Formula  Space group  Method  Remark  Highest-frequency Γ mode without LO–TO splitting [cm⁻¹]
Mg2HgZnSe4  I-42m  ML-r2SCAN meta-GGA  without LO-TO splitting  291
Sr8ScBiSe5S6  P1, No. 1  ML-r2SCAN+rVV10  without LO-TO splitting  276
DySc3Si3Te12As  Cm  ML-r2SCAN+rVV10  without LO-TO splitting  400
CaRhRuO6  P-31c, No. 163  ML-r2SCANh  without LO-TO splitting  685
Pb3V2O8  C2, No. 5  ML-HSE06 hybrid DFT  without LO-TO splitting  899
Ca2Si3S8  R-3m, No. 166  ML-HSE06 hybrid DFT  without LO-TO splitting  528
γ-SrRh2As2  -  ML-r2SCAN meta-GGA  without LO-TO splitting  247
Tl3SnAsO5  Cm, No. 8  ML-HSE06 hybrid DFT  without LO-TO splitting  754
AcIBrF  R3m, No. 160  ML-r2SCAN meta-GGA  without LO-TO splitting  263
BaMg2S3  Cmcm, No. 63  ML-r2SCAN+rVV10  without LO-TO splitting  414
GaAsO4  P1, No. 1  ML-r2SCAN meta-GGA  without LO-TO splitting  961
AgAlCr4S8  F-43m, No. 216  ML-r2SCAN meta-GGA  without LO-TO splitting  421
Mg6TiNbFe3F24  I4/mmm  ML-r2SCAN+U  without LO-TO splitting  606
Y2OsB6  Pbam, No. 55  ML-r2SCAN meta-GGA  without LO-TO splitting  881
La3Y5O12  I41/amd, No. 141  ML-r2SCANh  without LO-TO splitting  607
Al2SbTePSe  P3m1, No. 156  ML-r2SCAN meta-GGA  without LO-TO splitting  454
MgSb2Te4  R3m  ML-r2SCAN+rVV10  without LO-TO splitting  229
Li6MnCl8  Fm-3m, No. 225  ML-r2SCAN+U  without LO-TO splitting  345
SnW2O8  P213, No. 198  ML-r2SCAN meta-GGA  without LO-TO splitting  1063
LiSrBS3  P21/c, No. 14  ML-r2SCAN meta-GGA  without LO-TO splitting  865
Ba2SnGeP4  I-4  ML-r2SCANh  without LO-TO splitting  374
Bi2Mo2O9  Pbcn, No. 60  ML-r2SCAN meta-GGA  without LO-TO splitting  955
wurtzite-derived Mg2PN3  -  ML-r2SCAN meta-GGA  without LO-TO splitting  1030
Ga3O3(PO4)  R3m, No. 160  ML-r2SCAN meta-GGA  without LO-TO splitting  1118
GaMoO4  C2/m, No. 12  ML-r2SCAN+U  without LO-TO splitting  853
BPS4  I222, No. 23  ML-r2SCAN+rVV10  without LO-TO splitting  725
BaCa(SO4)2  R-3, No. 148  ML-r2SCAN meta-GGA  without LO-TO splitting  1163
K2InGaSe4  I-4  ML-r2SCAN+rVV10  without LO-TO splitting  261
HoYSe3  Pnma, No. 62  ML-r2SCAN meta-GGA  without LO-TO splitting  225
La2TaBi3Se2SO17  C2/c  ML-r2SCAN meta-GGA  without LO-TO splitting  1021
HHgPO4  P-421m, No. 113  ML-r2SCAN+rVV10  without LO-TO splitting  2710
Na2CuPuCl8  P-1, No. 2  ML-r2SCAN+rVV10  without LO-TO splitting  316